Surrogate-model predictions

| Crystal | Theory | Remark | Work of separation [J/m²] |
|---|---|---|---|
| I-42m V3S(110) on Pnma SrCaGe(100) | ML-predicted r²SCAN+rVV10 | this method failed a lab check: work of separation | 1.18 |
| film of Ce(001) on scheelite-structured PbWO₄(001) | ML-predicted r²SCAN+rVV10 | this method failed a lab check: a work of adhesion's change between two substrates | 1.76 |
| film of orthorhombic YGe(001) on cubic Mo(100) | ML-predicted r²SCAN+rVV10 | - | 3.29 |
| film of cubic RbI(110) on cubic CdTe(110) | ML-predicted r²SCAN+rVV10 | - | 0.21 |